Machine-learning estimates, not calculations

HfSiO4 (space group I41/amd), P occupying one O site immediately neighbouring La substituting for Hf
functional: ML-predicted HSE06
remark: shallow levels aren't counted
ε(0/-1) − E_V: 3.23 eV

zinc-blende SiGe, Al_Si substitution next to an oxygen atom occupying a silicon site, an ordered alloy
functional: ML-predicted HSE06
remark: shallow levels aren't counted
transition level above valence band (+1/0): 0.42 eV

alpha-quartz SiO2 (space group P3221), Al substituting for Si directly beside the Ga-on-O substitution
functional: ML-predicted HSE06
remark: shallow levels aren't counted
ε(+3/+2) − E_V: 1.04 eV

4H-SiC, Al on Si's site next to In on C's site
functional: ML-estimated HSE06
remark: shallow levels aren't counted
ε(0/-1) above the valence band maximum: 1.7 eV

Si2N2O (space group Cmc21), 1NN complex of Mo occupying one Si site with C at an interstitial site
functional: surrogate HSE06
remark: shallow levels aren't counted
(+1/0) level measured from the valence band maximum: 2.05 eV

CuAu-I ordered InGaAs2, 1NN complex of Mg on the Ga sublattice with an interstitial Cr atom, an ordered alloy
functional: ML-HSE06
remark: shallow levels aren't counted
transition level above valence band (+1/0): 0.45 eV

monoclinic HfO2 (space group P21/c), Sr on Hf's site next to interstitial Mn
functional: surrogate HSE06
remark: shallow levels aren't counted
energy of the +1/0 transition above the valence band top: 2.51 eV

zircon-type ZrSiO4, P_Si-Cr_i complex
functional: ML-estimated HSE06
remark: shallow levels aren't counted
+2/+1 charge-state transition energy above the VBM: 3.95 eV

alpha-Al2O3 (space group R-3c), Be on Al's site next to Be on Al's site
functional: ML-HSE06
remark: shallow levels aren't counted
-1/-2 ionization level above the VBM: 2.05 eV

cubic BN, O_N-Cu_i pair
functional: surrogate HSE06
remark: shallow levels aren't counted
+2/+1 ionization level above the VBM: 3.01 eV

wurtzite AlN, W_Al substitutional defect directly beside a single As atom replacing N
functional: surrogate HSE06
remark: shallow levels aren't counted
thermodynamic +1/0 level above the valence band: 3.85 eV

β-Ga2O3, one Mo atom in place of a host Ga atom immediately neighbouring substitutional Cl on the O site
functional: ML-predicted HSE06
remark: shallow levels aren't counted
position of the +3/+2 level above the VBM: 1.59 eV

fluorite CeO2, substitutional Zn on the Ce site as a nearest neighbour of a single Sc atom replacing Ce
functional: ML-estimated HSE06
remark: shallow levels aren't counted
transition level above valence band (0/-1): 1.06 eV

HfZrO4 (space group Pc), complex of the oxygen vacancy and an extra, interstitial potassium atom, an ordered alloy
functional: estimated HSE06
remark: shallow levels aren't counted
(+3/+1) level measured from the valence band maximum: 3.57 eV

rutile SnO2 (space group P42/mnm), Re on Sn's site next to Sb on Sn's site
functional: ML-HSE06
remark: shallow levels aren't counted
+2/+1 thermodynamic level (from VBM): 2.82 eV

2H-WS2, interstitial F next to interstitial Mn
functional: ML-estimated HSE06
remark: shallow levels aren't counted
energy of the +1/0 transition above the valence band top: 1.07 eV

zinc-blende ZnTe, K_i interstitial beside an Al_Zn substitution
functional: surrogate HSE06
remark: shallow levels aren't counted
position of the +2/0 level above the VBM: 2.18 eV

InGaZnO4 (space group P2/m), Sr_Ga-Zn_Ga pair, an ordered alloy
functional: surrogate HSE06
remark: shallow levels aren't counted
-1/-2 thermodynamic level (from VBM): 1.3 eV

MgO (space group Fm-3m, #225), defect pair of scandium at the magnesium position and vanadium in an interstitial position
functional: ML-estimated HSE06
remark: shallow levels aren't counted
transition level above valence band (0/-1): 6.32 eV

m-ZrO2, W occupying one Zr site next to one Nb atom in place of a host Zr atom
functional: ML-HSE06
remark: shallow levels aren't counted
thermodynamic +2/+1 level above the valence band: 3.35 eV

anatase TiO2, vacancy on the O site beside Zn at a Ti site
functional: surrogate HSE06
remark: shallow levels aren't counted
+2/0 thermodynamic level (from VBM): 1.02 eV

tetragonal SrTiO3, P_Ti substitutional defect and N at a site normally held by O side by side
functional: ML-predicted HSE06
remark: shallow levels aren't counted
transition level for +6/+5 relative to the VBM: 1.11 eV

wurtzite GaN, Hf_Ga substitution next to rhenium in place of one gallium atom
functional: surrogate HSE06
remark: shallow levels aren't counted
(+2/+1) level measured from the valence band maximum: 2.01 eV

zinc-blende InP (space group F-43m), 1NN complex of one As atom in place of a host In atom with one As atom in place of a host In atom
functional: estimated HSE06
remark: shallow levels aren't counted
ε(+1/0) above the valence band maximum: 0.91 eV